Surrogate-model predictions for real and hypothetical materials:

According to ML-r2SCAN with HSE06 band edges, Pr on Ca's site in Sr3CaO4 (Cmmm) (in the growth that favours it most) (remark: further charges may be stable) has a formation energy with Fermi level in mid gap of -1.77 eV.
According to ML-r²SCAN, the (10-14) surface of YbLa2Si2S2 (R-3m) has a surface energy of 0.77 J/m2.
According to ML-r²SCAN, Sc3Cu4Zn2 (Fmm2) has a plasma frequency of 4.11 eV.
At the ML-r2SCAN+rVV10 level, amorphous As6Ge57Se37 (remark: a learned potential made the glass) shows a Young's modulus of 41.2 GPa.
According to ML-HSE06, C$_{13}$H$_{14}$ClNO$_{3}$S (P$\bar{1}$, triclinic) has a predicted band gap of 4.36 eV.
According to ML-r²SCAN, a dilute Ti solute in Cu (Fm-3m) has a heat of solution from its element of 0.26 eV.
At the ML-r²SCAN level, Sc$_{2}$WN$_{4}$ (P2$_{1}$/c, monoclinic) (temperature: 300) shows a mean lattice thermal conductivity with one isotope of each element at 300 K by the Boltzmann equation in r2SCAN of 5.9 W/(m K).
At the ML-r2SCAN+rVV10 with HSE06 band edges level, Pt$_{3}$Sn(111)/orthorhombic perovskite-structured NaTaO$_{3}$(120) shows an electron barrier of 0.64 eV.